Q: What does ML-r2SCAN+rVV10 give for non-crystalline germanium-silicon-selenium (7 at.% Ge, 7 at.% Si and 86 at.% Se) (remark: a learned potential made the glass)?
A: The formation energy per atom is -0.1 eV/atom.

Task: estimate the ML-DFT-HSE06 result for Zn5Si2Sn3Sb5P5 [P-1].
Answer: formation energy from the elements -0.1 eV/atom

Q: What does an ML model of a dielectric-dependent hybrid with spin–orbit coupling give for the LaSc0.25Ga0.75O3/Pb0.5Ba0.5TiO3 heterojunction on SrHfO3(001) (remark: this method failed a lab check)?
A: The electron barrier from LaGa0.75Sc0.25O3 into Ba0.5Pb0.5TiO3 is -2.8 eV.

Task: estimate the ML-DFT-r2SCAN result for Sc5TiSb6 [C2/m].
Answer: formation energy from the elements -1.0 eV/atom

Task: estimate the ML-GW (G₀W₀@r2SCAN) result for InGaCrF6 [P312].
Answer: estimated Eg 5.1 eV

Task: estimate the ML-r2SCAN+rVV10 result for a (100) slab of Ag2GeSe2S [Cmc2_1].
Answer: γ_surf 0.2 J/m²

Task: estimate the ML-DFT-r2SCAN result for Al4Ga8Fe3Sn2Ir [P-1].
Answer: plasma energy 2.2 eV

Q: What does ML-DFT-r2SCAN give for Ga2H27C24N6O6 [C2221]?
A: The static dielectric constant is 3.7.